Task: estimate the ML model of the bands' velocities (r²SCAN, with PBEsol's spin-orbit correction) result for niobium molybdenum indium boride (NbMoInB₂) (Immm).
Answer: ħω_p (r²SCAN) 3.58 eV